Compound & Space group & System & Functional & Remark & Result \\
\hline
bilayer Li2WSe4 & - & - & ML-r²SCAN+rVV10 & this method failed a lab check & work of adhesion (W$_{ad}$) 0.20 J m⁻² \\
Fm$\bar{3}$m Ar (111) with an Aem2 Ta$_3$S$_2$ (010) overlayer, coincidence cell 2 & - & - & ML-r²SCAN+rVV10 & this method failed a lab check & ideal work of separation (W$_{sep}$) 0.1 J m⁻² \\
Zn$_2$GeSiP$_4$ & Pc & - & ML-r²SCAN+rVV10 & - & bulk elastic modulus 91 GPa \\
ZrCo$_4$Ga$_3$ & R$\bar{3}$m & (10$\bar{1}$7)-oriented surface & an ML model of the study of adsorption in HSE06+D4 (starting from r²SCAN's structures) & - & energy change on oxygen adsorption using the HSE06 hybrid functional with Grimme's D4 dispersion -1.4 eV \\
Mn$_2$ScSe$_3$ & C2/m & (0 0 1)-oriented surface & ML-RPBE & - & E$_{ads}$(H) from RPBE 0.8 eV \\
Fd$\bar{3}$m ZnAl$_2$S$_4$ (110) on top of Pm$\bar{3}$m BaSnO$_3$ (110) & - & - & ML-r²SCAN+rVV10 with HSE06 band edges & - & ΔE$_v$ (ZnAl$_2$S$_4$ relative to BaSnO$_3$) 1.4 eV \\
R$\bar{3}$c Ga$_2$O$_3$ (01$\bar{1}$2) on top of Cmcm BaCu$_4$S$_3$ (010) & - & - & ML-r²SCAN+rVV10 with HSE06 band edges & - & ΔE$_v$ (Ga$_2$O$_3$ relative to BaCu$_4$S$_3$) -3.3 eV \\
Tl2BiP2S7 & C2/c & - & ML-r²SCAN+rVV10 & - & average electron effective mass 1.0 m_0 \\
1L-Sb$_2$Te$_3$ in contact with AuAl$_2$ (111) & - & - & ML-r²SCAN+rVV10 with HSE06 band edges & this method failed a lab check & electron injection barrier -0.4 eV \\
Ti$_4$Pd$_3$Cu$_2$ & C2/m & - & ML-r²SCAN & - & formation energy per atom -0.3 eV atom⁻¹ \\
Ni4Ru3 & I4/mmm & - & ML-r²SCAN & - & formation energy per atom 0.1 eV atom⁻¹ \\
amorphous Ti0.6Sc0.4O1.31N0.33 on 4H-SiC & - & - & ML-r²SCAN with hybrid band edges & a learned potential made the glass; this method failed a lab check & conduction-edge offset (Ti$_{0.6}$Sc$_{0.4}$O$_{1.31}$N$_{0.33}$ minus 4H-SiC) -0.6 eV \\
Ca6HfO8 & Fm-3m & Au on Ca's site & ML-DD-RSH-CAM & further charges may be stable & E(0/-) - E$_{VBM}$ 4.0 eV \\
Cs2LiYbBr6 & Fm-3m & - & ML-r²SCAN+rVV10 & - & formation energy per atom -2.0 eV atom⁻¹ \\
Rb$_2$KAgF$_6$ & I4/m & - & ML-r²SCAN & - & average electron effective mass 9 m_0 \\
Li2CdSiS4 & Pmn21 & Ir on S's site & ML-DD-RSH-CAM & further charges may be stable & E(0/-) - E$_{VBM}$ 3.1 eV \\
P$\bar{3}$m1 Ta$_2$C (0001)/R$\bar{3}$m KYS$_2$ (10$\bar{1}$4) interface & - & - & ML-r²SCAN+rVV10 with HSE06 band edges & this method failed a lab check & electron injection barrier 0.3 eV \\
Y$_2$W$_4$O$_{15}$ & P2$_1$/c & - & ML-r²SCAN & without LO-TO splitting & ω$_{max}$(Γ) 1024 1/cm \\
Ni$_3$TiO$_5$ & P1 & - & ML-r²SCAN & - & predicted electronic band gap 1.6 eV \\
CaRh$_4$Ge$_2$ & Pnma & (4 1 0)-oriented surface & ML-RPBE & - & RPBE E$_{ad}$(OH) -0.6 eV \\
Cmcm Nb$_2$B$_3$ (010) with a P4$_2$/mnm TaO$_2$ (110) overlayer & - & - & ML-r²SCAN+rVV10 & this method failed a lab check & ideal work of separation (W$_{sep}$) 2.7 J m⁻² \\
indium tellurate & P321 & nitrogen replacing tellurium & ML-r²SCAN with HSE06 band edges & further charges may be stable & E(0/-) - E$_{VBM}$ 1.9 eV \\
Ag$_8$Zn$_2$Ga & C2/m & - & ML-r²SCAN & - & unscreened plasma frequency 7.5 eV \\
Al$_x$Ga$_{1-x}$N (x = 0.9375)/In$_x$Ga$_{1-x}$N (x = 0.5) on GaN(0001) & - & - & ML-HSE06+SOC & this method failed a lab check & ΔE$_c$ (In$_{0.5}$Ga$_{0.5}$N relative to Al$_{0.9375}$Ga$_{0.0625}$N) -1.6 eV \\